Predictions of a model fitted to DFT (not calculations).

Compound	Symmetry	Method	Effective hole mass [m_0]
Sr8N3PCl4	P-1, triclinic	ML-r2SCAN+rVV10	11.2
GaInMgTe3Se	P-1, triclinic	ML-r2SCAN+rVV10	0.76
AlGaCa2O5	Cmc2_1, orthorhombic	ML-DFT (r2SCAN)	3.3
MgAc6Ge2S14	P3, trigonal	ML-DFT (r2SCAN)	1.56
BiSnCa2P	P2_1/m, monoclinic	ML-r2SCAN+rVV10	0.39
C11H11N9O3	P-1, triclinic	ML-r2SCAN+rVV10	9.4
C10H7F3Y2O2	P21	ML-r2SCAN+rVV10	6.0
BaGe(AsO4)2	C2/m	ML-DFT (r2SCAN)	2.35
Sr2InRh3O8	R3m	ML-DFT (r2SCAN)	4.4
GaPoCl	Pnnm, orthorhombic	ML-r2SCAN+rVV10	0.50
C16H11ClOS	P-1, triclinic	ML-r2SCAN+rVV10	7.6
As5P4	Cmce, orthorhombic	ML-r2SCAN+rVV10	0.67
Er4Na8Rb3KI24	I4_1/amd, tetragonal	ML-r2SCAN+rVV10	2.66
RbTi2Nb3O12	R-3c, rhombohedral	ML-DFT (r2SCAN)	3.16
Ca2SrBaK4F12	Cmcm, orthorhombic	ML-DFT (r2SCAN)	11.3
VTl3CeRbB9O20	P1, triclinic	ML-DFT (r2SCAN)	17.7
Sr7PbO8	Fm-3m	ML-r2SCAN+rVV10	1.03
CuBaP	P2_13, cubic	ML-r2SCAN+rVV10	0.85
BAsO3Se	P3_1, trigonal	ML-r2SCAN+rVV10	2.83
HgPb2F6	Cmce	ML-DFT (r2SCAN)	4.1
Tl8Te4H7Au	P2_12_12, orthorhombic	ML-r2SCAN+rVV10	0.68
LiSc2InS4	R-3m	ML-DFT (r2SCAN)	0.49
Rb5AgBi2	R-3m	ML-r2SCAN+rVV10	1.88
InBr3	C2/m	ML-r2SCAN+rVV10	2.04